# Neural-network predictions for real and hypothetical materials

- monoclinic Na₂Hf(SH)₆ in #14, (011) face, from the bulk band edges: ML-r²SCAN ionization energy 5.66 eV
- triclinic Li₂La₂Ni₅BiP₂O₁₆ in #2: ML-r2SCAN+U shear modulus 55 GPa
- tetragonal ordered Mg₀.₈Zn₀.₂Pt in #123, platinum diffusing interstitially, path: the easiest: ML-r2SCAN on a learned potential's paths migration barrier 0.42 eV
- bcc Re, dilute-limit Au incorporation: ML-r²SCAN heat of solution from its element 1.25 eV
- W6InPd in I4/mmm: ML-r²SCAN plasma frequency 4.00 eV
- amorphous Si94Ca6 oxynitride with 20% N: ML-r2SCAN+rVV10 (remark: a learned potential made the glass) formation energy -2.54 eV/atom
- tetragonal ordered Al₀.₂Ga₀.₈N in #87, (110) face: ML-r²SCAN surface energy 1.39 J/m2
- Be2Zn16S17 in F-43m, Cu on Be's site, in the growth that favours it most: ML-r2SCAN with HSE06 band edges (remark: further charges may be stable) formation energy with Fermi level in mid gap -0.34 eV
- TlKF2 in R-3m: ML-r²SCAN hole mass 2.06 m_e
- hexagonal ordered GaS₀.₅Se₀.₅ in #187, neutral V_Ga defect, Ga-rich: ML-r2SCAN+rVV10 defect formation energy 2.80 eV
- orthorhombic RbCu₂TaS₄ in #40: ML-r²SCAN energy of formation -1.02 eV/atom
- trigonal CaTh₃Pd₁₂ in #156: ML-r²SCAN bulk modulus 137 GPa